crystal  space group  system  functional  remark  result
Hf5Hg3  I4/mcm  Hf and Hg on each other's sites, charge: 0  ML-r2SCAN  -  energy to exchange two nearby atoms 1.47 eV
Pd5AgBi  P4/mmm, #123  Bi_Pd + Pd_Bi antisite pair, charge: 0  ML-r2SCAN  -  energy to exchange two nearby atoms 1.36 eV
melt-quenched amorphous 58SnO2·42GeO2  -  -  ML-r²SCAN+rVV10  a learned potential made the glass  Young's modulus 96 GPa
Mg3Nb6O11(11-20) [P-3m1] covered by LiZnN(110) [F-43m]  -  -  ML-r²SCAN+rVV10 with HSE06 band edges  -  valence offset (film less substrate) -0.82 eV